Ni6Cd2TlY2 (R-3m), (0001) surface by ML-RPBE -> hydrogen adsorption energy calculated with the RPBE functional -0.29 eV
Ni3SbSe4 (I-42m), (102) surface by ML-r2SCAN meta-GGA -> OH adsorption energy (r2SCAN) 0.53 eV
CdCu2GeSSe3(010) slab (Cm, No. 8) by ML-RPBE -> nitrogen adsorption energy calculated with the RPBE functional 2.10 eV
AsCrGeO(120) slab (Pmc2_1, No. 26) by an ML model of the study of adsorption in HSE06+D4 (starting from r2SCAN's structures) -> energy change on hydrogen adsorption using the HSE06 hybrid functional with Grimme's D4 dispersion -0.53 eV
Ga2P4Sr3(20-1) slab (C2/c, No. 15) by ML-RPBE -> carbon adsorption energy calculated with the RPBE functional 3.95 eV
Cu4PtZr(001) slab (Pmma, No. 51) by ML-RPBE -> RPBE Ead(CO) -1.18 eV
Ir3MgO24S6(01-12) slab (R3, No. 146) by ML-RPBE -> hydrogen adsorption energy calculated with the RPBE functional -1.10 eV
Ag2CdS2Te2Th(100) slab (C2, No. 5) by ML-RPBE -> oxygen adsorption energy calculated with the RPBE functional 1.12 eV
MgPbPd2(110) slab (Fm-3m, No. 225) by an ML model of the study of adsorption in HSE06+D4 (starting from r2SCAN+rVV10's structures) -> energy change on sulfur adsorption using the HSE06 hybrid functional with Grimme's D4 dispersion -1.29 eV
C3Co3Mo4Ta2(10-10) slab (P6_3/mmc, No. 194) by ML-r2SCAN meta-GGA -> fluorine adsorption energy calculated with the r²SCAN functional -2.03 eV
AuBaSn4(001) slab (Cmcm, No. 63) by ML-r2SCAN meta-GGA -> hydrogen adsorption energy calculated with the r²SCAN functional 0.16 eV
Ga2Sc3(01-13) slab (P-3m1, No. 164) by an ML model of the study of adsorption in HSE06 (starting from r2SCAN's structures) -> energy of adsorption of CO from the Heyd–Scuseria–Ernzerhof (HSE06) functional -2.65 eV
HfNZr(10-11) slab (P3m1, No. 156) by ML-RPBE -> nitrogen adsorption energy calculated with the RPBE functional -2.90 eV
barium orthotitanate(011) slab (P2_1/c, No. 14) by ML-RPBE -> sulfur adsorption energy calculated with the RPBE functional -0.08 eV
FeMn3P2(011) slab (Pmc2_1, No. 26) by ML-r2SCAN meta-GGA -> CH3 adsorption energy (r2SCAN) 0.18 eV
ordered BeAl0.5Ga0.5O2(10-10) slab (P-3m1, No. 164) by an ML model of the study of adsorption in HSE06 (starting from r2SCAN's structures) -> energy of fluorine adsorption with the Heyd–Scuseria–Ernzerhof (HSE06) functional -0.77 eV